Rough figures, taken from calculations and perturbed at random

diamond cubic Si [Fd-3m], Se on the Si sublattice and interstitial Ni on neighbouring sites
functional: approximate HSE06
energy lowering upon pairing, Se_Si(0) + Ni_i(0) → Se_Si–Ni_i(0): -0.08 eV

ZB GaAs, O occupying one As site paired with Mg occupying one Ga site at nearest-neighbour distance
functional: approximate HSE06
remark: the host may rearrange around O_As(-1)
binding energy associated with Mg_Ga(-1) + O_As(-1) → Mg_Ga–O_As(-2): 0.56 eV

β-Ga2O3, 1NN complex of the N_O substitutional defect with Ge substituting for Ga
functional: approximate HSE06
binding energy with the Fermi level at mid-gap: 0.42 eV

Hf0.5Zr0.5O2 in hafnia's polar orthorhombic form, with Hf and Zr in alternate (001) planes, nearest-neighbour pair of substitutional C on the O site and the Sr-on-Hf substitution
functional: approximate HSE06
remark: the host may rearrange around C_O–Sr_Hf(+2); the host may rearrange around C_O(+4)
pair binding energy at total charge +2: 1.04 eV

polar orthorhombic HfO2 [Pca21], first-neighbour pair formed by Ti at a site normally held by Hf and O at an interstitial site
functional: approximate HSE06
binding energy of the complex formed via Ti_Hf(-2) + O_i(-2) → Ti_Hf–O_i(-4): -0.56 eV

Al2O3 [R-3c], migration of interstitial Si, corundum, charge 0
functional: approximate HSE06
rate-limiting migration barrier (within the (0 0 1) plane): 2.59 eV

4H-SiC, F at a site normally held by C as a nearest neighbour of a single C atom replacing Si
functional: approximate HSE06
0/-1 charge-state transition energy above the VBM: 3.02 eV